Machine-learning estimates for possibly hypothetical materials:

V(SH)S [P21/m], temp. 300 K; ML-r²SCAN; phonon thermal conductivity of the isotopically pure crystal: 12.6 W m⁻¹ K⁻¹
NaLa2AgTe2Se2 [C2/c], at 300 K; ML-r2SCAN+rVV10; phonon thermal conductivity of the isotopically pure crystal: 1.02 W m⁻¹ K⁻¹